README: all listed values are machine-learned estimates of what the stated method would give and should not be cited as calculations or measurements. Some random noise has been added.

At the surrogate HSE06 level, the binding energy of the complex for neutral pair from neutral constituents (energy cost of separating the pair) for a nearest-neighbor B<sub>i</sub>–N<sub>i</sub> pair in anatase TiO<sub>2</sub> (I4<sub>1</sub>/amd) is 3.6 eV.
Note on the Cu(111)/SrF<sub>2</sub>(110) junction incorporating 1.2e15 atoms/cm² of zirconium (remark: this method failed a lab check: a work of adhesion's change between two substrates): interfacial work of separation with surrogate r²SCAN+rVV10 is about 1.0 J/m^2.
The binding energy (positive if they attract) (between neutral defects) for interstitial B next to interstitial W in 4H-SiC (P63mc), according to surrogate HSE06, is 2.1 eV.
If surrogate r2SCAN is used for the boron-on-Si substitution in the interfacial region of Re (hcp)/Si(100) (remark: an idealized interface), the resulting dopant segregation energy (best interface site relative to the semiconductor interior, negative if the interface is preferred) is -1.6 eV.
Next is one platinum atom in an interstitial position at an interface site in the Nb<sub>3</sub>Ge/Si(100) stack (remark: an idealized interface), where surrogate r2SCAN puts the segregation energy (negative when the best interface site is more stable than a site inside the semiconductor) at -3.4 eV.
For the binding energy for neutral pair from neutral constituents (isolated defects minus complex) of an Al interstitial defect paired with an Au interstitial defect (Alᵢ–Auᵢ) in cubic scandium oxide (Ia-3, #206), surrogate HSE06 yields 3.4 eV.
For the vacancy-lithium pair (V(O)–Li(In)) in cubic In₂O₃, surrogate HSE06 gives the binding energy (positive if they attract) (between neutral defects) as about 4.5 eV.
According to surrogate HSE06, the binding energy (drop in energy from two distant neutral defects to one neutral pair) for arsenic occupying one S site immediately neighbouring the boron adatom in 1L MoS<sub>2</sub> equals 2.44 eV.
The surrogate HSE06 functional places the binding energy (neutral defects, isolated defects minus complex) for a pair made of a Mn substitutional and Ti in an interstitial position in α-germanium at 2.8 eV.
This section concerns the complex formed by a substitutional Mn impurity and Zr at an interstitial site in Ge, whose binding energy for neutral pair from neutral constituents (positive means attraction) in surrogate HSE06 is 2.35 eV.
Q: What is the surrogate HSE06 association energy (positive = bound) for neutral defects for Cu on Y's site next to Te on O's site in cubic Y2O3 (Ia-3)? A: 3.2 eV.
What does surrogate r2SCAN give for the work of adhesion (energy per area to part the interface into relaxed surfaces, leaving the impurity where the energy is lower) of Ca(111) on Al-ended Ti<sub>2</sub>AlC(0001) with 3.1 hydrogen atoms per square nanometre trapped beneath the film (remark: not checked against measurements)? 1.6 J/m^2.
Next is the complex formed by a C substitutional on O and Ag at an interstitial site (C_O–Agᵢ) in MgO, where surrogate HSE06 puts the association energy (neutral pair from neutral constituents, isolated defects minus complex) at 5.50 eV.
[surrogate r2SCAN] The work of separation for Ir(111)/ZnGa<sub>2</sub>O<sub>4</sub>(001) with 2.9e14 chlorine atoms per square centimetre between film and substrate (remark: not checked against measurements) is 0.1 J/m^2.
The surrogate r2SCAN prediction for the relaxed interfacial work of separation of the interface between In(101) and β-gallia-structured Al<sub>2</sub>O<sub>3</sub>(100) containing phosphorus at 3/4 monolayer coverage (remark: not checked against measurements) is 0.1 J/m^2.
